Output of a DFT surrogate for possibly hypothetical materials (not calculations)

Cd11In6O3 (space group I4/mcm); ML-r²SCAN (remark: without LO-TO splitting); top optical phonon 323 cm-1
Ba2Cu3Ge3TeAs3 (space group P-31m); ML-r²SCAN (remark: without LO-TO splitting); top optical phonon 242 cm-1
ordered CdSe0.5S0.5 (space group R3m); ML-r2SCAN+rVV10 (remark: without LO-TO splitting); top optical phonon 269 cm-1
Rb3V5O14 (space group P31m); ML-r2SCANh (remark: without LO-TO splitting); top optical phonon 1048 cm-1
BaP (space group P-62m); ML-r2SCAN+rVV10 (remark: without LO-TO splitting); top optical phonon 445 cm-1
CaSrGeO4 (space group P2_12_12_1); ML-r²SCAN (remark: without LO-TO splitting); top optical phonon 802 cm-1
EuMg2Bi2 (space group P-3m1); ML-r2SCAN+rVV10 (remark: without LO-TO splitting); top optical phonon 223 cm-1
Pr2SiO4Te (space group Pbcm); ML-r²SCAN (remark: without LO-TO splitting); top optical phonon 943 cm-1
Th2SiTe2 (space group P-3m1); ML-r²SCAN (remark: without LO-TO splitting); top optical phonon 249 cm-1
NaSrLiMn2O5 (space group C2/m); ML-r2SCAN+U (remark: without LO-TO splitting); top optical phonon 659 cm-1
Ga3BN4 (space group Cm); ML-r²SCAN (remark: without LO-TO splitting); top optical phonon 823 cm-1
Na2CoO2 (space group Ibam); ML-r²SCAN (remark: without LO-TO splitting); top optical phonon 592 cm-1
ordered Sr0.25Ca0.75Mn2O4 (space group Pm); ML-r2SCAN+U (remark: without LO-TO splitting); top optical phonon 701 cm-1
ordered In0.2Al0.8As (space group R3m); ML-r2SCAN+rVV10 (remark: without LO-TO splitting); top optical phonon 393 cm-1
SrSi(PO4)2 (space group C2/m); ML-r2SCAN0 (remark: without LO-TO splitting); top optical phonon 1266 cm-1
FeSc2TiO5N (space group P-6m2); ML-r2SCAN+U (remark: without LO-TO splitting); top optical phonon 785 cm-1
Sc4HgS7 (space group Cm); ML-r²SCAN (remark: without LO-TO splitting); top optical phonon 370 cm-1
ScGeO3 (space group P-31m); ML-r²SCAN (remark: without LO-TO splitting); top optical phonon 752 cm-1
CuFeO(PO4) (space group P-1); ML-r2SCAN+U (remark: without LO-TO splitting); top optical phonon 1075 cm-1
K2Cd2IrO6 (space group C2/m); ML-r²SCAN (remark: without LO-TO splitting); top optical phonon 647 cm-1
Ra2MoO5 (space group I4cm); ML-r²SCAN (remark: without LO-TO splitting); top optical phonon 868 cm-1
ordered Hg0.75Mg0.25S (space group P-43m); ML-HSEsol (remark: without LO-TO splitting); top optical phonon 343 cm-1
CaY2Be2P4ON10 (space group Pc); ML-r²SCAN (remark: without LO-TO splitting); top optical phonon 1140 cm-1
ordered Hg0.4Zn0.6S (space group C2); ML-r2SCANh (remark: without LO-TO splitting); top optical phonon 331 cm-1